Rough figures, taken from calculations and perturbed at random.

The energy change on moving the impurity from the main interface site to a lattice site in the fifth silicon atomic layer obtained with approximate r2SCAN meta-GGA for the Si₀.₅Ge₀.₅/Si(110) heterojunction with P on an interfacial Ge or Si site (areal density 1.19 × 10¹⁴ cm⁻²) (remark: the alloy is an ordered stand-in) is about -0.05 eV.
The short answer is that the approximate PBE0 binding energy of the complex (energy cost of separating the pair) for (N_O–N_O)⁰ formed from N_O⁰ + N_O⁰ for a nearest-neighbor N_O–N_O pair in rhombohedral LaAlO₃ (R-3c, rhombohedral) is 1.36 eV.
Turning to a nearest-neighbor Sn_Ga–Ga_Zn pair in InGaZnO₄ (P2/m, monoclinic, long-range-ordered alloy), the approximate HSE06 hybrid DFT binding energy of the complex (energy cost of separating the pair) for EF at midgap amounts to about -0.32 eV.
The entry for a nearest-neighbor Ga_Ti–Al_Ti pair in rutile TiO₂ (P4₂/mnm, tetragonal) (remark: sensitive to the host's soft mode; the host may rearrange around Al_Ti–Ga_Ti(+1)) records the approximate HSE06 hybrid DFT donor ionization energy (0/1+) as about 3.0 eV.
With the approximate r²SCAN+rVV10 with HSE06 band edges functional, the CBO (BiTeBr − phosphorene) for the BiTeBr/phosphorene vdW heterojunction (remark: unreliable, as it has next to no gap) works out to -1.6 eV.
The value we adopt for the approximate HSE06 hybrid DFT binding energy of the complex (energy cost of separating the pair) for neutral defects of a nearest-neighbor V_S–Mo_W pair in 2H-WS₂ (P6₃/mmc, hexagonal) is about 0.2 eV.
For an interfacial Bi_Ge or Bi_Si defect in the Ge/Si(111) heterostructure (areal density 1.95 × 10¹⁴ cm⁻²), we find the approximate r2SCAN meta-GGA energy on the substitutional site in the interior of Si relative to the main interface site to be about -0.02 eV.
We consider Hf on Si's site next to N on O's site in alpha-quartz SiO2 (P3221), for which the approximate HSE06 hybrid DFT binding energy of the complex (energy cost of separating the pair) for neutral defects is about 0.22 eV.
As for B on Si's site next to Si on Hf's site in HfSiO4 (I41/amd), the binding energy of the complex (energy cost of separating the pair) for (B_Si–Si_Hf)²⁻ formed from B_Si¹⁻ + Si_Hf¹⁻ with approximate r2SCAN meta-GGA comes out at about 0.10 eV.
In the approximate HSE06 hybrid DFT description of a nearest-neighbor W_Hf–La_Zr pair in HfZrO₄ (Pc, monoclinic, long-range-ordered alloy), the acceptor ionization energy (1−/0) is 3.95 eV.
If you need the CBO (VS₄ − BaAgSb) for VS₄(11-1) on top of BaAgSb(11-20), approximate r²SCAN+rVV10 with HSE06 band edges gives about 0.7 eV.
Modelling a nearest-neighbor Hᵢ–Hᵢ pair in HfO₂ (Pca2₁, orthorhombic) with approximate HSE06 hybrid DFT, one finds that the binding energy of the complex (energy cost of separating the pair) for neutral defects is about 3.49 eV.
The entry for vacancy-assisted diffusion of substitutional Cr on Al sites in fcc Al (Fm-3m, cubic) (remark: The lowest form has the vacancy as far from the guest as the definition allows, so they may repel, and be kept together only by the definition) records the approximate r2SCAN meta-GGA diffusion activation energy Q as 2.63 eV.
